# ML estimates

ZnO (0001) with a MgEr overlayer / ML-r2SCAN / interface energy: -7.10 J/m²
3C-SiC (110) with an Os overlayer / ML-r2SCAN / interface energy: 2.79 J/m²
CdTe (001) with a FeB₄ overlayer / ML-r2SCAN / interface energy: 1.86 J/m²
GaN (0001) with a Sc₂Pt overlayer / ML-r2SCAN / interface energy: -0.64 J/m²
InGaAs₂ (001) with a Ti₃Cu₄ overlayer / ML-r2SCAN / interface energy: -0.32 J/m²
GaN (000-1) with a Mg₅Ga₂ overlayer / ML-r2SCAN / interface energy: 0.79 J/m²
ZnO (000-1) with a Ta₂Ni overlayer / ML-r2SCAN / interface energy: -1.81 J/m²
diamond (110) with a C₄₉-TiSi₂ overlayer / ML-r2SCAN / interface energy: 3.38 J/m²
InP (001) with a CuAl₂ overlayer / ML-r2SCAN / interface energy: 0.68 J/m²
InAs (001) with a PdSn₃ overlayer / ML-r2SCAN / interface energy: 0.55 J/m²
c-BN (001) with a WC overlayer / ML-r2SCAN / interface energy: 4.87 J/m²
β-Ga₂O₃ (001) with a Ni overlayer / ML-r2SCAN / interface energy: 2.15 J/m²